ML-r2SCAN+rVV10 with HSE06 band edges predicts that P-3m1 La2O3(0001) on Fd-3m ZnGa2O4(100), fit 2 has a valence band offset Ev(La2O3) − Ev(ZnGa2O4) of 1.20 eV.
ML-r2SCAN+rVV10 with HSE06 band edges gives I41/amd BaCu2O2(001) on I4mm Pb2ZrTiO6(110) [perovskite (100)] a valence band offset Ev(BaCu2O2) − Ev(Pb2ZrTiO6) of 0.51 eV.
ML-r2SCAN+rVV10 with HSE06 band edges predicts that F-43m GaAs(100) on Fd-3m C(100), fit 2 has a valence band offset Ev(GaAs) − Ev(C) of 0.54 eV.
ML-r2SCAN+rVV10 with HSE06 band edges gives monoclinic Bi2Se3O10 (110) deposited on AsOF (001) (P4/nmm) a valence band offset Ev(Bi2Se3O10) − Ev(AsOF) of -0.73 eV.
ML-r2SCAN+rVV10 with HSE06 band edges gives 4H SiC(11-20) on P-4m2 Si3Ge(112) [diamond structure (110)] a valence band offset Ev(SiC) − Ev(Si3Ge) of -1.34 eV.
ML-r2SCAN+rVV10 with HSE06 band edges gives ferroelectric orthorhombic ZrO2 (110) deposited on rhombohedral KSmS2 (10-14) (remark: 4f levels left out) a valence band offset Ev(ZrO2) − Ev(KSmS2) of -1.94 eV.
ML-r2SCAN+rVV10 with HSE06 band edges gives cubic SrN2O6 (100) deposited on cubic BaS (100) a valence band offset Ev(SrN2O6) − Ev(BaS) of -4.15 eV.
ML-r2SCAN+rVV10 with HSE06 band edges gives P-3m1 Ge2Sb2Te5(0001) on Ibam Ba2ZnSb2(110) a valence band offset Ev(Ge2Sb2Te5) − Ev(Ba2ZnSb2) of -0.42 eV.
ML-r2SCAN+rVV10 with HSE06 band edges gives rhombohedral AlF3 (10-11) deposited on cubic GaSb (110) a valence band offset Ev(AlF3) − Ev(GaSb) of -7.25 eV.
ML-r2SCAN+rVV10 with HSE06 band edges gives trigonal MgAl2C2 (0001) deposited on monoclinic MgWO4 (010) a valence band offset Ev(MgAl2C2) − Ev(MgWO4) of 4.19 eV.
ML-r2SCAN+rVV10 with HSE06 band edges predicts that tetragonal LiOH (001) deposited on SiO2 (110) (I-42d) has a valence band offset Ev(LiOH) − Ev(SiO2) of 1.44 eV.
ML-r2SCAN+rVV10 with HSE06 band edges predicts that β-YSF (10-10) deposited on trigonal Si3N4 (10-10) has a valence band offset Ev(YSF) − Ev(Si3N4) of -0.17 eV.
ML-r2SCAN+rVV10 with HSE06 band edges gives rhombohedral Ga7Te10 (01-12) deposited on triclinic Te3SeO8 (001) a valence band offset Ev(Ga7Te10) − Ev(Te3SeO8) of 2.26 eV.
ML-r2SCAN+rVV10 with HSE06 band edges predicts that cubic CeO2 (111) deposited on ferroelectric orthorhombic ZrO2 (210) has a valence band offset Ev(CeO2) − Ev(ZrO2) of -0.15 eV.
ML-r2SCAN+rVV10 with HSE06 band edges gives trigonal MgO2H2 (0001) deposited on tetragonal ZrO2 (001) a valence band offset Ev(MgO2H2) − Ev(ZrO2) of 2.21 eV.
ML-r2SCAN+rVV10 with HSE06 band edges gives P42/mnm CoF2(110) on Pnma YScO3(001) a valence band offset Ev(CoF2) − Ev(YScO3) of 0.53 eV.